These calculated values have been blurred a little, so none is exact

{"compound": "HfO2", "space_group": "Pca21", "system": "Ta substituting for Hf paired with a H atom at an interstitial site", "method": "approximate HSE06", "remark": "some electrons of Ta_Hf–H_i(-6) may be the host's own; Ta_Hf–H_i(-6) may not be converged; some electrons of Ta_Hf(-5) may be the host's own; Ta_Hf(-5) may not be converged", "association energy for Ta_Hf(-5) + H_i(-1) → Ta_Hf–H_i(-6) [eV]": 0.21}